Pnma Ni2Si(001) on I-42d SiO2(100)
functional: ML-r2SCAN+rVV10
interface dipole (ID): -2.7 eV

orthorhombic ScAlO₃(100) deposited on orthorhombic MoO₃(100)
functional: ML-r2SCAN+rVV10
interface dipole (ID): -0.2 eV